Neural-network predictions for known or invented materials (not first-principles results).

Compound	Symmetry	Case	Theory	Result
Mn5Fe3	Cmmm	-	ML-PBEsol	resistivity ρ at 300 K 45.6 μΩ cm
Sr3Hf2Cr2SiN12	P-3	at 300 K	ML-r2SCAN+U	monoisotopic lattice thermal conductivity 3.3 W/mK